Learned estimates of DFT results for possibly hypothetical materials

formula & space group & system & theory & remark & result \\
\hline
intermetallic La8FeIr7Pt32 & R3m & - & ML-GGA-PBEsol & - & shear modulus G 82 GPa \\
MgGa3GeN5 & C2221 & (010) surface, from the bulk band edges & ML-HSE & - & VBM depth below vacuum 6.26 eV \\
Mg (10-11) contact on SnO2 (100) & - & - & ML-r2SCAN+rVV10 with HSE06 band edges & this method failed a lab check & n-SBH -0.72 eV \\
sodium tantalum oxide (NaTa5O13) & Pbcm & - & ML-HSE & - & predicted band-gap energy 4.42 eV \\
cupric sulfate & P21/c & - & ML-r2SCAN+U & - & E_f -1.27 eV/atom \\
Na4WSe4S & P-1 & (100) surface & ML-r²SCAN & - & VBM depth below vacuum 5.19 eV \\
amorphous Si70La24Ti6 oxynitride with 10% N & - & - & ML-r²SCAN & a learned potential made the glass & per-atom formation energy -2.93 eV/atom \\
ML WS2 supported on Fe (100) & - & - & ML-r2SCAN+rVV10 & - & work of adhesion W_adh for rigid separation 1.12 J m⁻² \\
H12O7Pb12 & P-1 & - & ML-r2SCAN+rVV10 & - & average electron effective mass 0.62 m_0 \\
Ag3BiTe3 & R-3 & - & ML-r2SCAN+rVV10, without spin-orbit coupling, over all directions & - & average electron effective mass 0.231 m_0 \\
B2MgO6Ru & P21/c & V_O^{0}, oxygen-rich environment & ML-r²SCAN & - & E_form 4.51 eV \\
intermetallic Sc2RuAu & P4/mmm & - & ML-r²SCAN & - & bare plasma frequency ω_pl 5.35 eV \\